Ca₃Al₇Ge₄ (I4/m) by ML-r²SCAN => resistivity × MFP along the best axis 20.5 ×10⁻¹⁶ Ω m²
La2NiCuSn4 (Amm2) by ML-r²SCAN => resistivity × MFP along the best axis 22.7 ×10⁻¹⁶ Ω m²
V10BiSb (P42/mnm) by ML-r²SCAN => resistivity × MFP along the best axis 18.8 ×10⁻¹⁶ Ω m²
SrCu₃Si (P4/nmm) by ML-r²SCAN => resistivity × MFP along the best axis 11.7 ×10⁻¹⁶ Ω m²
Dy5Hg2Sn (I4/mcm) by ML-r²SCAN => resistivity × MFP along the best axis 29.0 ×10⁻¹⁶ Ω m²
Sr₂Ni₁₂Ge₇ (P6̄) by ML-r²SCAN => resistivity × MFP along the best axis 12.6 ×10⁻¹⁶ Ω m²
Y₂TlS (Cmcm) by ML-r²SCAN => resistivity × MFP along the best axis 15.5 ×10⁻¹⁶ Ω m²
LaYTiCo3Si4 (Pnma) by ML-r²SCAN => resistivity × MFP along the best axis 17.8 ×10⁻¹⁶ Ω m²
PtTeS (Cmmm) by ML-r2SCAN+rVV10 => resistivity × MFP along the best axis 25.4 ×10⁻¹⁶ Ω m²
AgCuSb₄ (P4₁2₁2) by ML-r²SCAN => resistivity × MFP along the best axis 21.9 ×10⁻¹⁶ Ω m²
Zr₂Fe₄Ge₂B₄Mo (Cmmm) by ML-r²SCAN => resistivity × MFP along the best axis 21.7 ×10⁻¹⁶ Ω m²
ZnPd₂Pt (P4/mmm) by ML-r²SCAN => resistivity × MFP along the best axis 6.76 ×10⁻¹⁶ Ω m²
Ca₃Pt₇Si₄ (C2/m) by ML-r²SCAN => resistivity × MFP along the best axis 17.9 ×10⁻¹⁶ Ω m²
Mg₂Au₃Al₄Si (P4̄m2) by ML-r²SCAN => resistivity × MFP along the best axis 11.1 ×10⁻¹⁶ Ω m²
Mn₂NbNi₃IrAs₄ (Pm) by ML-r²SCAN => resistivity × MFP along the best axis 25.7 ×10⁻¹⁶ Ω m²
Zr2Co3Pt3 (Pmmm) by ML-r²SCAN => resistivity × MFP along the best axis 18.9 ×10⁻¹⁶ Ω m²